Crystal	Symmetry	Theory	Product of resistivity and electron mean free path along the most favourable axis [×10⁻¹⁶ Ω m²]
SrIr2Ti2	P4/nmm	ML-r²SCAN	15.6
ScH3	Fmm2	ML-r²SCAN	78